Surrogate-model predictions

When MgPdF6(0001) grown on PbBrF(001) is calculated with surrogate r²SCAN+rVV10, the ideal work of separation is 0.33 J/m2.

When NbSb2(001) grown on RbCaF3(110) is calculated with surrogate r²SCAN+rVV10 (remark: this method failed a lab check: work of separation), the ideal work of separation is 1.02 J/m2.

We ran surrogate r²SCAN+rVV10 on K(110)/CuAl2-structured Ta2Si(112) (remark: this method has passed no lab check, and failed one on pairs that react) and found that its ideal work of separation is 1.1 J/m2.

When ZrSi(010) grown on Re(0001) is calculated with surrogate r²SCAN+rVV10, the ideal work of separation is 4.45 J/m2.

We ran surrogate r²SCAN+rVV10 on YSb(100) grown on TiIr3(100) and found that its ideal work of separation is 3.07 J/m2.

When CoGe(110) grown on Fe3Al(100) is calculated with surrogate r²SCAN+rVV10, the ideal work of separation is 3.98 J/m2.

When F-43m BP(100) on Fm-3m PbSe(100) is calculated with surrogate r²SCAN+rVV10, the ideal work of separation is 1.94 J/m2.

When ZrRu(111) grown on PdSb2(111) is calculated with surrogate r²SCAN+rVV10, the ideal work of separation is 3.82 J/m2.

We ran surrogate r²SCAN+rVV10 on Pt(111)/zircon-structured YPO4(100) (remark: this method failed a lab check: a work of adhesion's change between two substrates) and found that its ideal work of separation is 0.85 J/m2.

When Sn(100)/N-terminated antiperovskite-structured Ti3AlN(111) is calculated with surrogate r²SCAN+rVV10 (remark: this method has passed no lab check, and failed one on pairs that react), the ideal work of separation is 1.55 J/m2.

We ran surrogate r²SCAN+rVV10 on YGe3(010) grown on Cu3TaS4(100) (remark: this method failed a lab check: work of separation) and found that its ideal work of separation is 1.95 J/m2.

When BaMoO3(100) grown on Bi2Al4O9(001) is calculated with surrogate r²SCAN+rVV10 (remark: this method failed a lab check: work of separation), the ideal work of separation is 1.11 J/m2.

When LaPt2(110) grown on SnWO4(010) is calculated with surrogate r²SCAN+rVV10 (remark: this method failed a lab check: work of separation), the ideal work of separation is 2.13 J/m2.

We ran surrogate r²SCAN+rVV10 on HfB2(10-11) grown on BaTe3(100) (remark: this method failed a lab check: work of separation) and found that its ideal work of separation is 1.76 J/m2.

When CoAsS(010) grown on K2Se(110) is calculated with surrogate r²SCAN+rVV10, the ideal work of separation is 0.44 J/m2.

When RuAl(111) grown on ThN(111) is calculated with surrogate r²SCAN+rVV10, the ideal work of separation is 4.82 J/m2.

When LaZn5(10-10) grown on Nb2Se9(001) is calculated with surrogate r²SCAN+rVV10 (remark: this method failed a lab check: work of separation), the ideal work of separation is 2.26 J/m2.

We ran surrogate r²SCAN+rVV10 on Fm-3m Pt(111) on R-3c FeBO3(0001) (remark: this method failed a lab check: work of separation) and found that its ideal work of separation is 1.05 J/m2.

When P6/mmm BaAg5(10-10) on Fm-3m YP(100) is calculated with surrogate r²SCAN+rVV10, the ideal work of separation is 1.11 J/m2.

When YSi(001) grown on Sc5Ge3(0001) is calculated with surrogate r²SCAN+rVV10, the ideal work of separation is 2.05 J/m2.

We ran surrogate r²SCAN+rVV10 on Mo(110) on Pd2Si(11−21) (Fe2P structure) (remark: this method has passed no lab check, and failed one on pairs that react) and found that its ideal work of separation is 3.97 J/m2.

We ran surrogate r²SCAN+rVV10 on Ta3B2(100) grown on TiH2(112) and found that its ideal work of separation is 3.28 J/m2.

We ran surrogate r²SCAN+rVV10 on Pt(110) grown on Th(100) and found that its ideal work of separation is 5.79 J/m2.

We ran surrogate r²SCAN+rVV10 on Ba2ZnN2(110) grown on Mg3Nb6O11(01-12) and found that its ideal work of separation is 2.03 J/m2.

When δ-NbN(100) grown on PaN(100) is calculated with surrogate r²SCAN+rVV10, the ideal work of separation is 2.11 J/m2.

When Pm-3m CuAu3(110) on Pmc21 AlGaN2(100) [wurtzite (11-20)] is calculated with surrogate r²SCAN+rVV10 (remark: this method failed a lab check: work of separation), the ideal work of separation is 1.94 J/m2.

When NdSb(100) grown on Si(110) is calculated with surrogate r²SCAN+rVV10 (remark: this method failed a lab check: work of separation), the ideal work of separation is 1.47 J/m2.

When P6/mmm HfB2(10-11) on Pm-3m HoRh(111) is calculated with surrogate r²SCAN+rVV10, the ideal work of separation is 3.55 J/m2.

When Pm-3n Nb3Au(110) on Fm-3m NaH(100) is calculated with surrogate r²SCAN+rVV10 (remark: this method failed a lab check: work of separation), the ideal work of separation is 1.32 J/m2.

When NdZn(110) grown on SrP(10-10) is calculated with surrogate r²SCAN+rVV10 (remark: this method failed a lab check: work of separation), the ideal work of separation is 1.55 J/m2.

We ran surrogate r²SCAN+rVV10 on LaPt2(111) grown on WSe2(0001) (remark: this method failed a lab check: work of separation) and found that its ideal work of separation is 1.2 J/m2.

We ran surrogate r²SCAN+rVV10 on Co2Si(101) grown on monoclinic Ga2O3(100) (remark: this method failed a lab check: work of separation) and found that its ideal work of separation is 1.34 J/m2.